# Machine-learning estimates for known or invented materials (not first-principles results)

Compound  Functional  Remark  ρ [g cm⁻³]
amorphous Ti57La22Hf11Bi10 oxide  ML-r²SCAN+rVV10  a learned potential made the glass  5.79
amorphous lead(II) oxide  ML-r²SCAN+rVV10  a learned potential made the glass  8.03
Ni–W–B metallic glass (75 at.% Ni, 12 at.% W and 13 at.% B)  ML-r2SCAN  a learned potential made the glass  10.62
amorphous tungsten indium oxide (W0.93In0.07O2.895)  ML-r²SCAN+rVV10  a learned potential made the glass  5.43
a-In–As–Se (18 at.% In, 45 at.% As and 37 at.% Se)  ML-r²SCAN+rVV10  a learned potential made the glass  5.10
amorphous Ti60Nb23Ta17 oxide  ML-r²SCAN+rVV10  a learned potential made the glass  4.86
a-W–Ta–B (36 at.% W, 20 at.% Ta and 44 at.% B)  ML-r2SCAN  a learned potential made the glass  14.79
amorphous Fe64Si36  ML-r2SCAN  a learned potential made the glass  6.49
amorphous As71Ga23Zn6 oxide  ML-r²SCAN+rVV10  a learned potential made the glass  4.22
a-GeTaOx (Ge:Ta = 76:24)  ML-r²SCAN+rVV10  a learned potential made the glass  4.72
a-In0.66W0.2Pb0.14Ox  ML-r²SCAN+rVV10  a learned potential made the glass  7.18
a-Ni–P–N (85 at.% Ni, 6 at.% P and 9 at.% N)  ML-r2SCAN  a learned potential made the glass  8.37